These calculated values have been blurred a little, so none is exact

According to approximate HSE06, Al on In's site next to Ge on In's site in bixbyite In2O3 has a complex binding energy with E_F at the conduction band's bottom of -0.42 eV. According to approximate HSE06, a nitrogen atom occupying an oxygen site paired with silicon in place of one scandium atom in bixbyite Sc2O3 has an energy gain upon N_O(+3) + Si_Sc(+1) → N_O–Si_Sc(+4) of 1.27 eV. At the approximate HSE06 level, Si on the Hf sublattice next to an extra H atom between lattice sites in HfSiO4 (space group I41/amd) shows a binding energy (positive if they attract) (Si_Hf(0) + H_i(-1) → Si_Hf–H_i(-1)) of 2.54 eV. At the approximate HSE06 level, N on S's site next to interstitial H in bulk 2H-WS2 shows a charge-neutral pair binding energy of 3.98 eV. According to approximate HSE06, a single H interstitial and H at an interstitial site side by side in bulk 2H-MoS2 has a Fermi-level-dependent binding energy at mid-gap of 1.8 eV. According to approximate HSE06, the 1NN complex of a single N atom replacing O with a single N atom replacing O in InGaZnO4 (space group P2/m) (an ordered alloy) has an energy gain upon N_O(0) + N_O(+1) → N_O–N_O(+1) of 1.8 eV. At the approximate HSE06 level, the F_O-P_Si complex in zircon (ZrSiO4) (remark: some electrons of F_O–P_Si(-4) may be the host's own; the host may rearrange around F_O(-1); some electrons of P_Si(-3) may be the host's own) shows a pair binding energy at total charge -4 of 1.66 eV. According to approximate HSE06, a complex of F replacing an O atom and a H interstitial in ferroelectric orthorhombic HfO2 has a binding energy (positive if they attract) (Fermi level at the conduction band's bottom) of 0.76 eV. At the approximate HSE06 level, a nearest-neighbor pair of an O_i interstitial and substitutional In on the Si sublattice in silicon shows a binding energy of the pair in charge state +1 of 0.24 eV. According to approximate HSE06, Ga on Si's site next to Ga on Si's site in SiGe, ordered as zinc blende (the real alloy is random) has a binding energy associated with Ga_Si(-1) + Ga_Si(-1) + 2 h⁺ → Ga_Si–Ga_Si(0) of 0.14 eV. At the approximate HSE level, a defect pair of a Si antisite on the C site and a vanadium-for-Si substitution in 4H-SiC shows an E_bind (Si_C (q = 0) + vanadium_Si (q = 0) -> (Si_C-vanadium_Si) (q = 0), > 0 is attractive) of 0.83 eV. At the approximate HSE06 level, Si on Al's site next to Si on Al's site in α-Al2O3 (space group R-3c) (remark: some electrons of Si_Al(-3) may be the host's own) shows an equilibrium binding energy at the conduction band's bottom of 1.08 eV. According to approximate HSE06, a Zr_Al substitution beside a boron atom occupying an aluminum site in wurtzite AlN has a binding energy (positive if they attract) (B_Al(+1) + Zr_Al(+1) → B_Al–Zr_Al(+2)) of -0.33 eV. At the approximate HSE06 level, F substituting for O paired with an O vacancy in tetragonal rutile SnO2 shows a neutral complex dissociation energy of -0.01 eV. At the approximate HSE06 level, a vacancy left by a missing Sn atom and N occupying one O site on neighbouring sites in α-SnO (space group P4/nmm) shows a binding energy of the pair in charge state -3 of -1.21 eV. At the approximate HSE06 level, the nearest-neighbour pair of an empty B lattice site and the C_As substitutional defect in c-BAs shows a pair binding energy for a Fermi level at the conduction band's bottom of -0.68 eV. At the approximate HSE06 level, the Ge-on-C substitution next to a single Sn atom replacing C in C (space group Fd-3m) (remark: Ge_C–Sn_C(0) may not be converged) shows a binding energy at E_F = the conduction band's bottom of -2.94 eV. At the approximate HSE06 level, one Al atom in place of a host Y atom next to substitutional Hf on the Y site in bixbyite Y2O3 shows a binding energy evaluated at the host's own trapped hole's level of -0.85 eV. According to approximate HSE06, the P_N-V_Ga pair in wurtzite GaN (remark: P_N–v_Ga can rearrange into a lower defect) has a defect-pair binding energy for P_N(0) + v_Ga(-2) → P_N–v_Ga(-2) of 1.75 eV. At the approximate HSE06 level, a nearest-neighbor pair of the gallium vacancy and a germanium atom occupying a gallium site in monoclinic Ga2O3 (remark: the host may rearrange around Ge_Ga–v_Ga(+1); v_Ga(+2) can rearrange into a lower defect; the host may rearrange around v_Ga(+2); v_Ga can rearrange into a lower defect) shows a binding energy (positive if they attract) (Fermi level at the host's own trapped hole's level) of -2.09 eV. According to approximate HSE06, S on N's site next to a vacancy of B in BN (space group F-43m) (remark: S_N–v_B(0) has rearranged away from the named sites) has a fixed-charge binding energy for S_N(+1) + v_B(-1) → S_N–v_B(0) of 3.49 eV. According to approximate HSE06, Si on Ge's site next to a vacancy of Ge in diamond-cubic Ge (space group Fd-3m) has a binding energy (positive if they attract) (Fermi level at the conduction band's bottom) of -0.62 eV. At the approximate HSE06 level, the V_Si defect directly beside the Hf_Si substitutional defect in beta-Si3N4 (remark: Hf_Si–v_Si(-4) may not be converged; Hf_Si–v_Si can rearrange into a lower defect; v_Si(-4) may not be converged; v_Si can rearrange into a lower defect) shows a binding energy of the complex formed via Hf_Si(0) + v_Si(-4) → Hf_Si–v_Si(-4) of 2.24 eV. At the approximate HSE06 level, Be on Al's site next to a vacancy of As in zinc-blende AlAs shows a fixed-charge binding energy for Be_Al(-1) + v_As(0) → Be_Al–v_As(-1) of 1.09 eV.